Estimates, from a fitted model

# ML-estimated shear modulus [GPa]
RbVRh = 11.7
TeS₂ = 11.8
KBBr₄ = 4.58
CuGeInP3 = 40.2
SiTiO₄ = 89
Mg₂Si₀.₄₄Ge₀.₅₅Cr₀.₀₀₇Mn₀.₀₀₃ = 47.0
TiCrAu = 61
TiOPd = 65